Calculated results with some random noise added

## monoclinic HfO2 [P21/c], C_O-Nb_Hf complex
approximate HSE06 results
binding energy evaluated at the conduction band's bottom: -0.59 eV